Predictions of a model fitted to DFT (not simulated directly).

ML-r²SCAN gives Ga1 Ge1 V1 in P3$_2$12 a highest plasma frequency of 2.35 eV.